Crystal, Functional, Remark, Work of separation [J/m²]
bilayer Nb2Te6I, ML-r²SCAN+rVV10, this method failed a lab check, 0.31
BL BiCl3 (SG #12), ML-r²SCAN+rVV10, this method failed a lab check, 0.19
TaCrSe5 bilayer, ML-r²SCAN+rVV10, this method failed a lab check, 0.39
Bi2Te2S bilayer, ML-r²SCAN+rVV10, this method failed a lab check, 0.29